Estimates for ideal, clean interfaces

hexagonal Zr2InN(0001) on a cubic CuI(110) substrate / estimated r²SCAN+rVV10 (remark: this method failed a lab check: work of separation) / interfacial work of separation 1.89 J m-2
monoclinic CoGe(001) on a hexagonal Nd(0001) substrate / estimated r²SCAN+rVV10 / interfacial work of separation 3.61 J m-2